Machine-learning estimates, not calculations

crystal; symmetry; system; method; remark; result
α-quartz silicon(IV) oxide; -; defect pair of a substitutional Mg impurity at the Si site and a substitutional Te impurity at the O site; estimated HSE06; -; binding energy Eb (Mg_Si[+1] + Te_O[+2] ⇌ (Mg_Si-Te_O)[+3], positive = bound) 6.85 eV
diamond-cubic Ge; Fd-3m; Re on Ge's site next to Sn on Ge's site; ML-predicted HSE06; -; binding energy Eb (Re_Ge[+1] + Sn_Ge[0] ⇌ (Re_Ge-Sn_Ge)[+1], positive = bound) 0.14 eV
HfO2; Pca21; vacancy of Hf next to interstitial vanadium (V, which isn't a vacancy); estimated HSE06; shallow levels aren't counted; E(-2/-3) - E_VBM 4.4 eV
zirconium(IV) silicate (ZrSiO4); I4_1/amd; vacancy-mediated I diffusion on the O sublattice, zircon-type, q=+1; ML-predicted r2SCAN; -; migration barrier 4.15 eV
diamond cubic elemental silicon; -; defect pair of a Ga substitutional and a Pd substitutional; ML-estimated HSE06; -; binding energy Eb (Ga_Si[-1] + Pd_Si[+2] ⇌ (Ga_Si-Pd_Si)[+1], positive = bound) 1.2 eV
2H-tungsten(IV) selenide; -; defect pair of a substitutional Cl impurity at the Se site and a substitutional I impurity at the Se site; ML-HSE06; shallow levels aren't counted; E(+2/+1) - E_VBM 0.92 eV
alpha-aluminum(III) oxide; R-3c; defect pair of a substitutional Ca impurity at the Al site and a substitutional Zn impurity at the Al site; ML-predicted HSE06; -; binding energy Eb (Ca_Al[0] + Zn_Al[0] ⇌ (Ca_Al-Zn_Al)[0], positive = bound) 0.58 eV
zinc-blende SiGe; F-43m; defect pair of interstitial H and interstitial Na, modeled as an ordered alloy; ML-HSE06; -; binding energy Eb (H_i[+1] + Na_i[+1] ⇌ (H_i-Na_i)[+2], positive = bound) -0.2 eV